Approximate values: calculated results with some random noise added.

When diffusion of Zn-site Cu via Zn vacancies in ZnTe (triply negative) (remark: The guest and the vacancy have formal charges of one sign, so they may repel, and be kept together only by the definition) is treated with approximate HSE06, the migration barrier (in all three dimensions) is 1.52 eV.
The approximate HSE06 functional places the migration barrier (in all three dimensions) for Sb interstitial migration in bixbyite Y₂O₃ (net charge +5) (remark: r2SCAN's barrier changed by -0.42 eV from the smaller supercell to the larger, so it may not be converged in the cell's size; In r2SCAN a form with the displaced host atom further from the guest, or the host further rearranged, lies up to 0.3 eV below the lowest compact form) at 1.55 eV.
[approximate r2SCAN] The migration barrier (along [0 0 1]) for Zr migration by the interstitial mechanism in GeO2 (P3121, α-quartz, charge +2) (remark: At the highest saddle the closed shell isn't the lowest electronic state) is about 2.24 eV.
Property: migration barrier (in all three dimensions); system: C interstitial migration in InP (net charge 0, unpaired electrons: 2) (remark: If the spin changes on the way, to 0 unpaired electrons, the barrier in r2SCAN could be as low as 1.05 eV; If the spin changes on the way, to 0 unpaired electrons, the barrier in HSE06 could be as low as 1.12 eV); approximate r2SCAN value: about 1.6 eV.
The approximate r2SCAN migration barrier (within the (0 0 1) plane) for diffusion of Zr-site Y via Zr vacancies in tetragonal ZrO₂ (net charge -5) (remark: r2SCAN's barrier changed by -0.88 eV from the smaller supercell to the larger, so it may not be converged in the cell's size; The guest and the vacancy have formal charges of one sign, so they may repel, and be kept together only by the definition; With this defect the whole of the smaller supercell can distort from the tetragonal structure, and fall in r2SCAN by 0.9 eV; The lowest form's or the saddle's largest moves, in the smaller cell and then in HSE06, add up to over 0.8 Å, so HSE06's value is less sure) is about 3.5 eV.
Going by approximate r2SCAN, the migration barrier (in all three dimensions) for diffusion of Si-site Se via Si vacancies in Si (singly positive, unpaired electrons: 1) (remark: The lowest form's or the saddle's largest moves, in the smaller cell and then in HSE06, add up to over 0.8 Å, so HSE06's value is less sure) should be about 1.69 eV.
The approximate r2SCAN prediction for the migration barrier (in all three dimensions) of Si interstitial migration in GaAs (net charge 0) is about 0.44 eV.
